Rough figures, taken from calculations and perturbed at random.

The approximate DFT (r2SCAN) value of the segregation energy (from the interior of Si0.5Ge0.5) for the Si0.5Ge0.5/Si(110) heterostructure with an interfacial Ge or Si atom replaced by Ga (0.6×10¹⁴ per cm²) (remark: the alloy is an ordered stand-in) is about 0.04 eV.
For the transition level above valence band (+1/0) of Ti on Al's site next to Zr on Al's site in alpha-Al2O3 (R-3c), approximate hybrid DFT (HSE06) yields about 4.73 eV.
This section concerns the complex formed by a N atom occupying a Se lattice site and a Se monovacancy (N(Se)–V(Se)) in 2H-WSe2 (remark: N_Se–v_Se(-2) has its parts in two layers), whose transition level above valence band (-1/-2) in approximate hybrid DFT (HSE06) is 1.4 eV.
If approximate hybrid DFT (HSE06) is used for the complex formed by a C atom occupying an O lattice site and a F interstitial (C(O)–F(i)) in monoclinic ZrO2 (P21/c) (remark: C_O–F_i(0) can rearrange into a lower defect; the host may rearrange around C_O–F_i(0); C_O–F_i(-1) can rearrange into a lower defect; the host may rearrange around C_O–F_i(-1); C_O–F_i can rearrange into a lower defect), the resulting transition level above valence band (0/-1) is 3.62 eV.
The approximate HSE06 + spin-orbit coupling functional places the electron barrier from the first layer into the second for In0.875Al0.125As0.8125Sb0.1875/In0.3125Al0.6875As0.5Sb0.5, coherently strained to (001)-oriented GaSb at 0.9 eV.
The value we adopt for the approximate hybrid DFT (HSE06) segregation energy (from the interior of Si) of As substituting for Si at the interface between GaP and the Si(001) substrate (1.69×10¹⁴ per cm²) is -0.14 eV.
The transition level below conduction band (0/-1) obtained with approximate hybrid DFT (HSE06) for the complex formed by a Hf atom occupying a Zr lattice site and a Sc atom occupying a Zr lattice site (Hf(Zr)–Sc(Zr)) in baddeleyite (ZrO2) is 4.4 eV.
Within the approximate hybrid DFT (HSE06) approximation, the binding energy (positive if they attract) (Fermi level at the conduction band's bottom) for the complex formed by an Al atom occupying a Ga lattice site and a Cl atom occupying an O lattice site (Al(Ga)–Cl(O)) in β-Ga2O3 (C2/m) takes the value about -0.25 eV.
Based on approximate HSE06 + spin-orbit coupling, the hole barrier from the first layer into the second for Zn0.9375Cd0.0625Te/GaSb on GaSb(110) is estimated at about -0.69 eV.
Going by approximate r2SCAN+rVV10 with HSE06 band edges, the hole barrier from the lower sheet into the upper for a vertical BiBrTe/In2Se3-tet heterostructure of monolayers (remark: this method failed a lab check: barrier for holes) should be about 0.56 eV.
With the approximate DFT (r2SCAN) functional, the migration barrier (along [0 1 0]) for Br hopping between interstitial positions in InGaZnO4 (P2/m, ordered crystalline, singly negative) (remark: r2SCAN's barrier changed by -0.40 eV from the smaller supercell to the larger, so it may not be converged in the cell's size; In r2SCAN another form that isn't compact lies up to 0.2 eV below the one that the barrier counts from) works out to 1.03 eV.
This section concerns C on O's site next to Ta on Zr's site in monoclinic ZrO2 (P21/c), whose lowest energy found relative to the nearest pair (charge -1, 3.88 Å apart) in approximate DFT (r2SCAN) is about 0.79 eV.
Evaluating the solute-vacancy binding energy (positive if they attract) for Mo migration by the vacancy mechanism in Cu (Fm-3m, fcc, on Cu's site, paired with a vacancy of Cu) with approximate DFT (r2SCAN) gives 0.0 eV.
For a system consisting of the complex formed by a Zr atom occupying a Si lattice site and the O self-interstitial (Zr(Si)–O(i)) in low quartz (SiO2), the approximate hybrid DFT (HSE06) transition level below conduction band (+2/+1) is about 6.70 eV.
